ML estimates.

With ML-r2SCAN+rVV10, we obtain for amorphous Zn41Sn28Hf20W11 oxide (remark: a learned potential made the glass) a Young's modulus E of 107 GPa.
Calculations on La$_{34.9}$Mg$_{2.8}$Te$_{2.4}$O$_{59.9}$ glass with ML-r2SCAN+rVV10 (remark: a learned potential made the glass) yield a Young's modulus E of 76 GPa.
With ML-r2SCAN+rVV10, we obtain for Ti$_{22.5}$Zr$_{9.2}$Ba$_{2.4}$O$_{65.9}$ glass (remark: a learned potential made the glass) a Young's modulus E of 117 GPa.
Calculations on Si$_{20.2}$Ca$_{8}$Ta$_{6.6}$O$_{65.1}$ glass with ML-r2SCAN+rVV10 (remark: a learned potential made the glass) yield a Young's modulus E of 68 GPa.
Calculations on In$_{18.2}$Nb$_{15.5}$O$_{66.2}$ glass with ML-r2SCAN+rVV10 (remark: a learned potential made the glass) yield a Young's modulus E of 91 GPa.
Calculations on Al$_{16.6}$Zr$_{8.1}$Ta$_{6.6}$Pb$_{5.5}$O$_{63.2}$ glass with ML-r2SCAN+rVV10 (remark: a learned potential made the glass) yield a Young's modulus E of 101 GPa.
Calculations on germanium-silicon-selenium glass (6 at.% Ge, 26 at.% Si and 68 at.% Se) with ML-r2SCAN+rVV10 (remark: a learned potential made the glass) yield a Young's modulus E of 12.5 GPa.
With ML-r2SCAN+rVV10, we obtain for amorphous Hf69Nb18Ni13 oxide (remark: a learned potential made the glass) a Young's modulus E of 133 GPa.
With ML-r2SCAN+rVV10, we obtain for amorphous Sb34K11La55 (remark: a learned potential made the glass) a Young's modulus E of 36.7 GPa.
Calculations on Al$_{36.7}$Si$_{6.5}$B$_{3.2}$O$_{15}$N$_{38.6}$ glass with ML-r2SCAN+rVV10 (remark: a learned potential made the glass) yield a Young's modulus E of 217 GPa.
With ML-r2SCAN, we obtain for iron-niobium-boron glass (56 at.% Fe, 19 at.% Nb and 25 at.% B) (remark: a learned potential made the glass; the modulus is about 15% above a fully relaxed glass's) a Young's modulus E of 180 GPa.
With ML-r2SCAN+rVV10, we obtain for Si$_{17.3}$Hf$_{16}$O$_{66.7}$ glass (remark: a learned potential made the glass) a Young's modulus E of 88 GPa.